crystal; symmetry; theory; remark; top zone-centre optical mode [cm^-1]
Ca2Sn2H3F9; P2/c; ML-r2SCAN+U; without LO-TO splitting; 2428
ordered ZnSe0.8S0.2; R3m, No. 160; ML-DFT (r2SCAN); without LO-TO splitting; 311
BTaO4; P3_121, No. 152; ML-DFT (r2SCAN); without LO-TO splitting; 1161
Cu8As3PF4; P6_3/mmc, No. 194; ML-r2SCAN+rVV10; without LO-TO splitting; 427
C18H20N4O6; P-1; ML-r2SCAN+rVV10; without LO-TO splitting; 3263
VK2F6; Immm, No. 71; ML-r2SCAN+U; without LO-TO splitting; 636
Ti5Ta2ZrNa4O19; P2_1, No. 4; ML-DFT (r2SCAN); without LO-TO splitting; 916
Ba3AsCl3; Pm-3m, No. 221; ML-r2SCAN+rVV10; without LO-TO splitting; 155
Pb3CaO4; Cmmm, No. 65; ML-DFT (r2SCAN); without LO-TO splitting; 474
Fe4La7C9; C2/m, No. 12; ML-DFT (r2SCAN); without LO-TO splitting; 1224
AgLaO2; R-3m, No. 166; ML-DFT (r2SCAN); without LO-TO splitting; 584
Ir3Ge; I-42m, No. 121; ML-DFT (r2SCAN); without LO-TO splitting; 266